Al0.4375Ga0.5625As0.9375Sb0.0625/In0.25Al0.75As0.625Sb0.375 heterostructure on a (001) In0.5Al0.5As substrate | ML-HSE06+SOC (remark: this method failed a lab check) | hole barrier from the first layer into the second: -0.09 eV
CdS0.8125Se0.1875/In0.125Ga0.875Sb on InAs(110) | ML-HSE06+SOC (remark: this method failed a lab check) | hole barrier from the first layer into the second: -1.85 eV